Compound	Theory	Areal energy density of the interface [J/m²]
TiGa$_3$/3C-SiC(110)	ML-r²SCAN	2.26
TiCu2Al on GaP(001)	ML-r²SCAN	0.76
ZrC on diamond(110)	ML-r²SCAN	4.44
Hf$_3$Ge$_2$/BeTe(110)	ML-r²SCAN	0.88